Surrogate-model predictions

With ML-predicted hybrid DFT (HSE06), we obtain for Be on Si's site next to Cd on C's site in 4H-SiC (space group P63mc) a binding energy (positive if they attract) (Be_Si(-1) + Cd_C(+1) → Be_Si–Cd_C(0)) of 3.18 eV.
With surrogate hybrid DFT (HSE06), we obtain for Hf-site P paired with Hf-site Zr in monoclinic HfO₂ a binding energy (positive if they attract) (P_Hf(-1) + Zr_Hf(0) → P_Hf–Zr_Hf(-1)) of 0.05 eV.
With ML-estimated hybrid DFT (HSE06), we obtain for diffusion of the Ba_Al-v_Al complex in corundum Al₂O₃ (charge state -4) a migration barrier of 2.74 eV.
With estimated DFT (r2SCAN), we obtain for Br hopping between interstitial positions in diamond-cubic C (charge state 0) a migration barrier of 4.94 eV.
Calculations on O-site Cl paired with Mg-site Re in MgO with ML-predicted hybrid DFT (HSE06) (remark: shallow levels aren't counted) yield a transition level above valence band (+3/+2) of 2.88 eV.
With ML-estimated hybrid DFT (HSE06), we obtain for Si-site Nb paired with Si-site Sr in quartz (SiO₂) (space group P3₂21, trigonal) a binding energy (positive if they attract) (Nb_Si(0) + Sr_Si(-2) → Nb_Si–Sr_Si(-2)) of 0.47 eV.
Calculations on O-site N paired with Zr-site Na in m-ZrO₂ with ML-estimated hybrid DFT (HSE06) yield a binding energy (positive if they attract) (between neutral defects) of 4.74 eV.
With ML-estimated hybrid DFT (HSE06), we obtain for In-site Mo paired with a missing O atom in c-In₂O₃ (remark: shallow levels aren't counted) a transition level above valence band (+5/+4) of 0.98 eV.
With ML-predicted hybrid DFT (HSE06), we obtain for Ge on Si's site next to interstitial Ni in HfSiO4 (space group I41/amd) (remark: shallow levels aren't counted) a transition level above valence band (0/-2) of 5.69 eV.
With ML-hybrid DFT (HSE06), we obtain for Sb on Hf's site next to Ti on Hf's site in HfZrO4 (space group Pc) (an ordered alloy) (remark: shallow levels aren't counted) a transition level above valence band (-2/-3) of 5.19 eV.
Calculations on a substitutional Ag dopant paired with a substitutional C dopant in Si with ML-predicted hybrid DFT (HSE06) yield a binding energy (positive if they attract) (Fermi level at mid-gap) of 0.77 eV.
With surrogate hybrid DFT (HSE06), we obtain for Ag on Si's site next to B on Si's site in beta-Si3N4 (space group P63/m) (remark: shallow levels aren't counted) a transition level above valence band (-3/-4) of 3.79 eV.
Calculations on Fe on Ga's site next to P on Ga's site in zinc-blende GaAs (space group F-43m) with ML-predicted hybrid DFT (HSE06) yield a binding energy (positive if they attract) (between neutral defects) of 0.83 eV.
Calculations on Ga-site Be paired with O at an interstitial site in GaN with ML-predicted hybrid DFT (HSE06) (remark: shallow levels aren't counted) yield a transition level below conduction band (0/-1) of 2.09 eV.
With estimated hybrid DFT (HSE06), we obtain for Co hopping between interstitial positions in AlAs (charge state -1) a migration barrier of 0.63 eV.